amorphous Al₂₄.₆Y₁₆.₁Sr₄O₃₅.₃N₁₉.₉ by ML-r²SCAN+rVV10 (remark: a learned potential made the glass) => density 4.07 g/cc
Mg21Al2O24 [C2/m] by ML-DFT-r2SCAN => shear elastic modulus 134 GPa
intermetallic CaPdRh₃ [No. 62] by ML-DFT-r2SCAN => formation energy from the elements -0.23 eV per atom
Ag₄Te₅Se [No. 59], (201) surface by ML-DFT-r2SCAN => specific surface energy 0.23 J m-2